Estimated by a model fitted to DFT

compound, symmetry, system, functional, remark, ε(3+/2+) − Ev [eV]
monoclinic hafnium(IV) oxide, #14, chromium interstitial neighboring a sulfur substitutional on oxygen, surrogate HSE, shallow levels aren't counted, 2.03
monoclinic zirconium(IV) oxide, -, chromium interstitial neighboring an arsenic substitutional on zirconium, ML-predicted HSE, shallow levels aren't counted, 2.49